Approximate values from a learned model

Task: estimate the ML-HSE06 + SOC result for AlAs0.25Sb0.75/Al0.75Ga0.25As0.625Sb0.375 on GaAs(001) (remark: this method failed a lab check).
Answer: VBM of AlAs₀.₂₅Sb₀.₇₅ relative to Al₀.₇₅Ga₀.₂₅As₀.₆₂₅Sb₀.₃₇₅ 0.29 eV

Task: estimate the ML-hybrid DFT (HSE06) result for tellurium-site fluorine in tetragonal GaNaTe₂ (I-42d) (remark: further charges may be stable).
Answer: acceptor ionization energy (0/−) 1.18 eV

Task: estimate the ML-DFT (r2SCAN) result for the 4H-SiC(000-1)/LaSi interface.
Answer: specific interfacial energy 1.77 J/m^2

Task: estimate the ML-r2SCAN with hybrid band edges result for amorphous Al0.5B0.5O0.33N0.78 on monolayer WS2 (remark: a learned potential made the glass; this method failed a lab check).
Answer: ΔEc (Al₀.₅B₀.₅O₀.₃₃N₀.₇₈ relative to WS₂) 1.79 eV

Q: What does ML-r2SCAN+rVV10 give for triclinic HfO₆PdTi (P-1)?
A: The bulk modulus B is 208 GPa.

Q: What does ML-r2SCAN+rVV10 with HSE06 band edges give for Ca-terminated CaSnO₃(010) with an Au(001) overlayer?
A: The Schottky barrier to the conduction band is 1.45 eV.

Q: What does ML-DFT (r2SCAN) give for orthorhombic BaInSrZn₂ (Immm)?
A: The plasma energy ħω_p is 3.20 eV.

Q: What does ML-DFT (r2SCAN) give for the (110) facet of tetragonal Nb₄O₆Zr (P4/mbm)?
A: The surface energy per unit area is 1.59 J/m^2.

Q: What does ML-r2SCAN+U and HSE06 give for monoclinic Li₂MnO₄Si (Pc)?
A: The clamped-ion dielectric permittivity ε(∞) is 2.75.

Q: What does an ML model of a dielectric-dependent hybrid + SOC give for KTa0.75Nb0.25O3/K0.5Ag0.5NbO3 on PbZr0.25Sn0.75O3(001) (remark: this method failed a lab check)?
A: The VBM of KTa₀.₇₅Nb₀.₂₅O₃ relative to K₀.₅Ag₀.₅NbO₃ is -0.25 eV.

Task: estimate the ML-r2SCAN with HSE06 band edges result for copper-site magnesium in trigonal As₄Ca₃Cu₂Zn₂ (P-3m1) (under the most favorable growth conditions for the defect) (remark: further charges may be stable).
Answer: defect formation energy at mid-gap 1.57 eV

Task: estimate the ML-DFT (r2SCAN) result for Nb3Au2 on GaN(000-1).
Answer: specific interfacial energy 1.02 J/m^2

Q: What does ML-HSE06 + SOC give for the Hg₀.₆₈₇₅Mg₀.₃₁₂₅Se/GaAs₀.₁₂₅Sb₀.₈₇₅ heterojunction grown on MgSe(110) (remark: this method failed a lab check)?
A: The CBM of GaAs₀.₁₂₅Sb₀.₈₇₅ relative to Hg₀.₆₈₇₅Mg₀.₃₁₂₅Se is 1.02 eV.

Q: What does ML-r2SCAN+U give for TiFeSnF9 (I41/acd) (remark: without LO-TO splitting)?
A: The highest optical phonon frequency at Γ is 639 cm^-1.

Task: estimate the ML-DFT (r2SCAN) result for the (201) facet of tetragonal GaMoZr₂ (P4/mbm).
Answer: electron work function 3.91 eV

Q: What does ML-DFT (r2SCAN) give for rhombohedral AlFr₂H₆Li (R-3m)?
A: The ε(0) is 8.9.

Q: What does ML-r2SCAN+U+rVV10 give for TlSrCoCl5 (Pca21)?
A: The mh is 6.8 m_e.

Task: estimate the ML model of the study of adsorption in HSE06+D4 (starting from r2SCAN's structures) result for the (103) facet of tetragonal AcRhSi₃ (P4/nmm).
Answer: O adsorption energy (HSE06+D4) -1.93 eV

Task: estimate the ML-r2SCAN+rVV10 result for amorphous Ti90Sb10 oxide (remark: a learned potential made the glass).
Answer: gravimetric density 4.16 g/cm³

Q: What does ML-r2SCAN+rVV10 give for triclinic C₁₃H₁₆ClNOS (P-1)?
A: The ΔHf is -0.13 eV atom⁻¹.

Task: estimate the ML-DFT (r2SCAN) result for orthorhombic LiMoO₆Pa (Pccm).
Answer: ε(0) 25.3

Q: What does ML-r2SCAN+rVV10 give for amorphous In34Si27Ag23Zn16 oxide (remark: a learned potential made the glass)?
A: The modulus of elasticity in tension is 82 GPa.

Q: What does ML-r2SCAN+rVV10 give for MgO(001) with a Tl(0001) overlayer (remark: this method failed a lab check)?
A: The W_sep is 0.45 J/m^2.

Task: estimate the ML-DFT (r2SCAN) result for the (103) surface of Nd4InSe3 (I4/mmm).
Answer: surface energy per unit area 0.71 J/m^2